Neural-network predictions for known or invented materials (not calculations)

When amorphous Al2O3–La2O3–SiO2–MgO (28.7 mol% Al2O3, 18.4 mol% La2O3, 33.8 mol% SiO2, 19.1 mol% MgO) is calculated with ML-r2SCAN (remark: a learned potential made the glass), the estimated Eg (with band tails) is 4.27 eV.